Source of all values: a machine-learned model estimating the named method's output, not calculations or measurements. Some random noise has been added.

In ML-predicted HSE06, the binding energy associated with substitutional Nb on the Ge site and the Sn_Ge substitutional defect on neighbouring sites in SiGe (remark: all defects neutral) is about 0.0 eV.
Property: neutral complex binding energy; system: substitutional O immediately neighbouring an extra W atom between lattice sites in Si; ML-predicted HSE06 value: 2.05 eV.
The ML-predicted HSE06 value of the neutral complex binding energy for one Ni atom in place of a host Si atom as a nearest neighbour of As on the Si sublattice in SiGe (F-43m) is about 1.80 eV.
With ML-predicted HSE06, the trapping energy (energy released when the neutral cluster binds one more neutral interstitial) for an interstitial Fe atom bound to the Ge2V complex in Si (Fd-3m) is 3.8 eV.
Our ML-predicted HSE06 estimate of the pairing energy (isolated neutral defects minus neutral pair, positive if bound) for Mg on the Ge sublattice directly beside an interstitial Cu atom in SiGe, ordered as zinc blende (the real alloy is random) is about 1.8 eV.
Estimated total neutral-cluster binding energy for a monovacancy with one Al and one Bi substituted in its first shell in Ge (ML-predicted HSE06): 2.3 eV.
Result for substitutional Fe on the Si site and substitutional O side by side in silicon, ML-predicted HSE06 level, defect-pair binding energy (all species neutral, positive for attraction): about 1.7 eV.
